Surrogate-model predictions

formula, space group, system, theory, migration barrier [eV]
SiC, P6_3mc, "zirconium diffusing interstitially, 4H, doubly positive", estimated r2SCAN, 2.36